{"formula": "Pd5In3 deposited on Si(111)", "xc": "ML-r2SCAN with HSE06 band edges", "remark": "this method failed a lab check", "n-type SBH [eV]": 0.65}
{"formula": "amorphous Sb76Ti20Ta4 oxynitride with 19% N", "xc": "ML-HSE06", "remark": "a learned potential made the glass", "predicted band gap (tail states included) [eV]": 2.89}
{"formula": "ThNiIn", "sg": "P-62m", "xc": "ML-r2SCAN", "ρ(300 K) [micro-ohm cm]": 53}
{"formula": "Al2CdTe4", "sg": "I-4", "xc": "ML-r2SCAN+rVV10", "isotopically pure average lattice thermal conductivity at 300 K (r2SCAN, BTE) [W m⁻¹ K⁻¹]": 3.8}